Machine-learning estimates, not calculations

Compound, Theory, W_sep [J m⁻²]
film of TaB(111) (Cmcm) on Mo2B(001) (I4/mcm), ML-predicted r2SCAN+rVV10, 5.7
film of PtTe2(0001) (P-3m1) on VN(100) (Fm-3m), ML-predicted r2SCAN+rVV10, 0.8